Estimates for ideal, clean interfaces

* cubic Cu<sub>3</sub>VS<sub>4</sub>(100)/orthorhombic ZnAs(001) junction: ML-r²SCAN+rVV10 ideal work of separation (W<sub>sep</sub>) 0.75 J/m2
* tetragonal MnIr(101)/tetragonal FeNi(100) junction: ML-r²SCAN+rVV10 ideal work of separation (W<sub>sep</sub>) 4.11 J/m2